A fitted model's guesses for real and hypothetical materials (not simulated directly).

Ga7Te10(01-12)/InGaP2(100) [zincblende (110)] interface by ML-r²SCAN+rVV10 with HSE06 band edges -> band offset VBM(Ga7Te10) − VBM(InGaP2) 0.14 eV
Pm-3m SrZrO3(100) on Pca21 Bi2MoO6(110) by ML-r²SCAN+rVV10 with HSE06 band edges -> band offset VBM(SrZrO3) − VBM(Bi2MoO6) 0.29 eV
AlInAs2(100) [zincblende (110)]/Si3Ge(112) [diamond structure (110)] interface by ML-r²SCAN+rVV10 with HSE06 band edges -> band offset VBM(AlInAs2) − VBM(Si3Ge) -0.46 eV
rhombohedral Ga2O3(10-11)/CuAlS2(110) interface by ML-r²SCAN+rVV10 with HSE06 band edges -> band offset VBM(Ga2O3) − VBM(CuAlS2) -3.02 eV
KBr(110)/AlP(110) interface by ML-r²SCAN+rVV10 with HSE06 band edges -> band offset VBM(KBr) − VBM(AlP) -2.12 eV
Ba2OTe(001)/RbO(013) interface by ML-r²SCAN+rVV10 with HSE06 band edges -> band offset VBM(Ba2OTe) − VBM(RbO) -1.29 eV
Nd2O2Te(103)/CsCl(110) interface by ML-r²SCAN+rVV10 with HSE06 band edges (remark: 4f levels left out) -> band offset VBM(Nd2O2Te) − VBM(CsCl) 3.58 eV
ScTaO4(010)/Sc2O2S(0001) interface by ML-r²SCAN+rVV10 with HSE06 band edges -> band offset VBM(ScTaO4) − VBM(Sc2O2S) -2.11 eV